Surrogate-model predictions

## zinc-blende GaAs in F-43m, Al_Ga-Sb_Ga pair
ML-HSE06 results
pair binding energy (Al_Ga(0) + Sb_Ga(+2) → Al_Ga–Sb_Ga(+2)): -0.02 eV

## Hf0.5Zr0.5O2 in hafnia's polar orthorhombic form, with Hf and Zr in alternate (001) planes, Mg on Zr's site next to a vacancy of Hf
surrogate HSE06 results
fixed-charge binding energy (q = -2): 0.7 eV

## Si2N2O in Cmc21, substitutional K on the Si sublattice paired with Y at a Si site
surrogate HSE06 results
association energy for K_Si(-1) + Y_Si(-1) → K_Si–Y_Si(-2): 0.63 eV

## wurtzite GaN, 1NN complex of a single N vacancy with an interstitial Cl atom
surrogate HSE06 results
remark: shallow levels aren't counted
thermodynamic charge transition level (+1/0) from the valence band: 2.09 eV

## GaP in F-43m, interstitially diffusing Nb carrying total charge +1, zinc-blende
estimated r2SCAN results
migration enthalpy: 1.4 eV

## InGaZnO4 in P2/m, beryllium substituting for indium next to a vacant zinc site, an ordered alloy
estimated HSE06 results
pair binding energy (Be_In(-1) + v_Zn(-1) → Be_In–v_Zn(-2)): 0.18 eV

## β-Si3N4, Mn interstitial in the first coordination shell of the La-on-Si substitution
surrogate HSE06 results
stabilization energy of the pair in La_Si(0) + Mn_i(+2) → La_Si–Mn_i(+2): 1.78 eV

## diamond cubic Si in Fd-3m, Sb-on-Si substitution directly beside one Ag atom in place of a host Si atom
ML-predicted HSE06 results
stabilization energy of the pair in Ag_Si(-2) + Sb_Si(+1) → Ag_Si–Sb_Si(-1): 1.09 eV